Machine-learning estimates, not calculations

Within ML-r2SCAN+rVV10, the CuSe₂(010)/BiOF(001) interface (remark: this method failed a lab check: work of separation) is found to have an interface separation energy of 0.29 J/m².
the Nb(100)/Cu₂SnTe₃(010) interface was studied in ML-r2SCAN+rVV10, where its interface separation energy equals 2.94 J/m².
P-6m2 WN(10-10) on P6/mmm TaB2(10-12) was studied in ML-r2SCAN+rVV10, where its interface separation energy equals 2.34 J/m².
the K₃Sb(101̄1)/K₃Bi(101̄1) interface was studied in ML-r2SCAN+rVV10, where its interface separation energy equals 0.65 J/m².